Machine-learning estimates, not calculations

| Crystal | Functional | Remark | Result |
|---|---|---|---|
| cubic ZnS(110)/InTaO$_{4}$(110) interface | ML-predicted r2SCAN+rVV10 | - | work of separation (WoS) 1.23 J/m² |
| Ta$_{4}$AlC$_{3}$(0001)/Sc$_{2}$O$_{2}$S(0001) interface | ML-predicted r2SCAN+rVV10 | this method failed a lab check: work of separation | work of separation (WoS) 1.6 J/m² |
| TiC(100)/AgScO$_{2}$(0001) interface | ML-predicted r2SCAN+rVV10 | this method failed a lab check: work of separation | work of separation (WoS) 1.85 J/m² |
| Na$_{2}$S$_{5}$(011)/Ar(110) interface | ML-predicted r2SCAN+rVV10 | - | work of separation (WoS) 0.12 J/m² |
| ScAlO$_{3}$(100)/AlAs(110) interface | ML-predicted r2SCAN+rVV10 | - | work of separation (WoS) 0.9 J/m² |
| HfSiO$_{4}$(101)/TiO$_{2}$(101) [I4$_{1}$/amd] interface | ML-predicted r2SCAN+rVV10 | - | work of separation (WoS) 1.34 J/m² |
| P21/c Co2Al9(001) on Fm-3m NdTe(100) | ML-predicted r2SCAN+rVV10 | - | work of separation (WoS) 1.68 J/m² |
| AlAsO$_{4}$(0001)/WSe$_{2}$(0001) interface | ML-predicted r2SCAN+rVV10 | - | work of separation (WoS) 0.33 J/m² |
| P63/mcm Hf5Ge3(10-10) on P-4m2 Si3Ge(112) [diamond structure (110)] | ML-predicted r2SCAN+rVV10 | this method failed a lab check: work of separation | work of separation (WoS) 3.46 J/m² |
| YZn(100)/Cr$_{3}$Si(100) interface | ML-predicted r2SCAN+rVV10 | - | work of separation (WoS) 3.43 J/m² |
| PrPt$_{2}$(100)/Mo$_{2}$GaC(0001) interface | ML-predicted r2SCAN+rVV10 | - | work of separation (WoS) 3.81 J/m² |
| Gd$_{2}$BiO$_{2}$(001)/LiOH(001) interface | ML-predicted r2SCAN+rVV10 | this method failed a lab check: work of separation | work of separation (WoS) 0.96 J/m² |
| Li(111)/Y$_{2}$C(0001) interface | ML-predicted r2SCAN+rVV10 | - | work of separation (WoS) 1.19 J/m² |
| ZrRu(100)/InGaSb$_{2}$(001) [zincblende (100)] interface | ML-predicted r2SCAN+rVV10 | this method failed a lab check: work of separation | work of separation (WoS) 3.85 J/m² |
| P(010)/cubic LaAlO$_{3}$(110) interface | ML-predicted r2SCAN+rVV10 | - | work of separation (WoS) 0.4 J/m² |
| F-43m CdTe(110)/P21/c PrCuS2(001) interface | ML-predicted r2SCAN+rVV10 | - | work of separation (WoS) 0.45 J/m² |
| ScNi$_{2}$(100)/RhSi(111) interface | ML-predicted r2SCAN+rVV10 | - | work of separation (WoS) 4.22 J/m² |
| Pt3Sn(111) on VSi-ended V3Si(001) (A15 structure) | ML-predicted r2SCAN+rVV10 | this method has passed no lab check, and failed one on pairs that react | interfacial cleavage energy 4.02 J/m² |
| Pd$_{4}$Se(001)/PrPt$_{2}$(100) interface | ML-predicted r2SCAN+rVV10 | - | work of separation (WoS) 3.95 J/m² |
| C2/m NbSb2(10-1) on Fm-3m DyH2(111) | ML-predicted r2SCAN+rVV10 | - | work of separation (WoS) 1.42 J/m² |
| Ta$_{2}$N(10$\bar{1}$0)/cubic ZnS(110) interface | ML-predicted r2SCAN+rVV10 | this method failed a lab check: work of separation | work of separation (WoS) 1.91 J/m² |
| Mo$_{3}$B$_{2}$(201)/SrMg(100) interface | ML-predicted r2SCAN+rVV10 | - | work of separation (WoS) 2.43 J/m² |
| P63/mmc Ti(0001) on P-6m2 MoP(10-11) | ML-predicted r2SCAN+rVV10 | - | work of separation (WoS) 4.85 J/m² |
| Ir(111)/NdPt$_{2}$(110) interface | ML-predicted r2SCAN+rVV10 | - | work of separation (WoS) 3.8 J/m² |